Estimates from a network trained on simulations.

amorphous Ga9Te91
functional: ML-r²SCAN+rVV10
remark: a learned potential made the glass
energy of formation ΔEf: 0.04 eV atom⁻¹

antifluorite Ir2P(110) on top of double perovskite Ca3WO6(010)
functional: ML-r²SCAN+rVV10
remark: this method failed a lab check
work of separation (WoS): 1.49 J/m2

amorphous Te35S28Se22Sb15
functional: ML-r²SCAN with HSE06's shift
remark: a learned potential made the glass; this method failed a lab check
estimated Tauc bandgap Eg: 0.86 eV

F-43m ZnTe(100) on Pm-3m LuMg(100)
functional: ML-r²SCAN+rVV10
remark: this method failed a lab check
work of separation (WoS): 2.33 J/m2

Ba2TaMnBO7 (R-3m)
functional: ML-DFT-r2SCAN
ΔHf: -2.95 eV atom⁻¹

ZnPbF6 (R-3), lead on the zinc site, in the growth that favours it most
functional: ML-r²SCAN with HSE06 band edges
remark: further charges may be stable
defect formation energy at mid-gap: -0.68 eV

SnAsSbO6 (P2/m)
functional: ML-DFT-HSE06
high-frequency dielectric constant: 4.42

PdSiSe3 (P4212)
functional: ML-DFT-HSE06
high-frequency dielectric constant: 7.28

PbO(001) covered by Cu(111)
functional: ML-r²SCAN+rVV10
remark: this method failed a lab check
interfacial cleavage energy: 0.74 J/m2

C9H12N2Cu3S (P-1)
functional: ML-r²SCAN+rVV10
estimated bandgap: 1.69 eV

amorphous B28W26Si26La20 oxide
functional: ML-r²SCAN+rVV10
remark: a learned potential made the glass
energy of formation ΔEf: -2.77 eV atom⁻¹

LiYO2 (P21/c), O vacancy
functional: ML-r²SCAN with HSE06 band edges
remark: further charges may be stable
transition level ε(0/1-) measured from the VBM: 5.51 eV